Predictions of a model fitted to DFT for possibly hypothetical materials:

At the ML-r²SCAN level, TaNiNbCu (space group I-4m2) shows a K of 206 GPa.

According to ML-r2SCAN+rVV10, O12H10Cl2N4Zn (space group C2/c) has a K of 18 GPa.

At the ML-r2SCAN+rVV10 level, C12H30O24Gd2 (space group P-1) shows a K of 23 GPa.

At the ML-r²SCAN level, Rh5Tc3 (space group P4/mmm) shows a K of 299 GPa.

According to ML-r²SCAN, Ba3Tl5 (space group Cmcm) has a K of 27 GPa.

At the ML-r²SCAN level, LaSiSnIrRh (space group P4/nmm) shows a K of 143 GPa.

At the ML-r²SCAN level, Ac6Y6TeAs4SeS6 (space group Pmn21) shows a K of 74 GPa.

According to ML-r²SCAN, Ba4Sc6O13 (space group Iba2) has a K of 122 GPa.

According to ML-r²SCAN, ZrFeNiGeP (space group P-3m1) has a K of 147 GPa.

At the ML-r²SCAN level, LaMgPtGe2 (space group I-4m2) shows a K of 98 GPa.

At the ML-r²SCAN level, Y3Al2Ge4 (space group C2/m) shows a K of 78 GPa.

According to ML-r²SCAN, Mn3NiRh4 (space group Cmmm) has a K of 193 GPa.

At the ML-r²SCAN level, Cs2Cd3Te4 (space group Pmmn) shows a K of 18 GPa.

According to ML-r2SCAN+U, CrSbGeO6 (space group P42nm) has a K of 231 GPa.

According to ML-r²SCAN, Ca2Au6Ga3 (space group P-62m) has a K of 85 GPa.

At the ML-r²SCAN level, PRu2Cl3O2F5 (space group Cm) shows a K of 20 GPa.

At the ML-r²SCAN level, La2Zn4Ga3Al (space group Fddd) shows a K of 79 GPa.

At the ML-r²SCAN level, Rb2AlH2F3 (space group Cmmm) shows a K of 29 GPa.

According to ML-r²SCAN, IrAlGe (space group I4mm) has a K of 175 GPa.

At the ML-r²SCAN level, TiTa4 (space group I4/m) shows a K of 181 GPa.

According to ML-r²SCAN, HfMn4Ir (space group C2/m) has a K of 116 GPa.

According to ML-r²SCAN, La9Ce3In4S16 (space group P312) has a K of 55 GPa.

According to ML-r²SCAN, Sr4GaRuO8 (space group Cmmm) has a K of 129 GPa.

At the ML-r2SCAN+rVV10 level, MnZn2Ga2Se6 (space group R3) shows a K of 49 GPa.